Machine-learning estimates, not calculations

surrogate r2SCAN+rVV10 gives niobium diboride (10-11) (P6/mmm)/Ta6S (001) (C2/c) a work of separation W_sep of 3.81 J/m^2.

surrogate r2SCAN+rVV10 gives scandium arsenide (100) (Fm-3m)/cesium chloride (100) (Pm-3m) (remark: this method failed a lab check: work of separation) a work of separation W_sep of 0.35 J/m^2.

surrogate r2SCAN+rVV10 predicts that molybdenum dioxide (001) (P42/mnm)/lutetium titanate (100) (Fd-3m) (remark: this method failed a lab check: work of separation) has a work of separation W_sep of 1.88 J/m^2.

surrogate r2SCAN+rVV10 gives δ-MoN-type molybdenum mononitride (10−11) covered by lithium (110) (remark: this method has passed no lab check, and failed one on pairs that react) a work of separation W_sep of 2.6 J/m^2.

surrogate r2SCAN+rVV10 gives lanthanum lutetium oxide (100) (Pnma)/SrBiO3 (010) (P21/c) a work of separation W_sep of 2.25 J/m^2.

surrogate r2SCAN+rVV10 predicts that Fm-3m Co(111) on Cmcm CrB(010) has a work of separation W_sep of 5.74 J/m^2.

surrogate r2SCAN+rVV10 predicts that antimony (0001) (R-3m)/tungsten disulfide (0001) (P63/mmc) (remark: this method failed a lab check: work of separation) has a work of separation W_sep of 0.27 J/m^2.

surrogate r2SCAN+rVV10 predicts that Mo5Ge3 (101) (I4/mcm)/YPd3 (111) (Pm-3m) has a work of separation W_sep of 3.19 J/m^2.